# Approximate values from a learned model for possibly hypothetical materials (not first-principles results)

| compound | symmetry | system | functional | remark | result |
|---|---|---|---|---|---|
| trigonal AuY₂CsO₄ | P3̄m1 | - | ML-HSE06, on the structure from r2SCAN+U | - | electronic permittivity 4.02 |
| tetragonal AlZn₂CuSe₄ | I4̄2m | Mg at the Al position (Mg(Al)), growth conditions most conducive to defect formation | ML-r2SCAN with HSE06 band edges | further charges may be stable | formation energy with Fermi level in mid gap 0.14 eV |
| monoclinic Mn₂PtF₈ | P2₁/c | - | ML-r2SCAN | - | hole mass 10.5 m_e |
| CrAl gate electrode on HfSiO₄ | - | - | ML-r2SCAN | a learned potential made the glass; this method failed a lab check | effective work function 3.93 eV |
| AlW gate electrode on Al₂O₃ | - | - | ML-r2SCAN | a learned potential made the glass; this method failed a lab check | effective work function 3.74 eV |
| glassy Ti-Zr-Ta-Si-O (cation ratio Ti:Zr:Ta:Si = 38:30:23:9) | - | - | ML-r2SCAN with HSE06's shift | a learned potential made the glass; this method failed a lab check | estimated Tauc gap 4.34 eV |
| amorphous Ba63Zr31Al6 oxide | - | - | ML-r2SCAN+rVV10 | a learned potential made the glass | formation energy -3.30 eV/atom |
| triclinic BiSi₂Se₆ | P1̄ | N at the Se position (N(Se)) | ML-r2SCAN+rVV10 with HSE06 band edges | further charges may be stable | transition level above valence band (0/-1) 0.43 eV |
| triclinic C₁₂H₂₂N₆O₁₀ | P1̄ | vacancy on the O sublattice (V(O)) | ML-r2SCAN with HSE06 band edges | further charges may be stable | transition level above valence band (+1/0) 1.00 eV |
| Fm3̄m Al(100)/P4₂/nmc ZrO₂(100) interface | - | - | ML-r2SCAN+rVV10 with HSE06 band edges | this method failed a lab check | electron barrier 0.98 eV |
| InP/MgS on a (001) GaAs substrate | - | - | ML-HSE06 + spin-orbit coupling | this method failed a lab check | hole barrier from the first layer into the second 2.24 eV |
| La₂Sn₅ on a N-terminated diamond(111) substrate | - | - | ML-r2SCAN with HSE06 band edges | this method failed a lab check | electron barrier 0.86 eV |